Estimated by a model fitted to DFT

compound & space group & case & functional & migration barrier [eV] \\
\hline
hexagonal SiC & #186 & cobalt diffusing interstitially, 4H, +2 charge state & ML-r²SCAN & 2.46 \\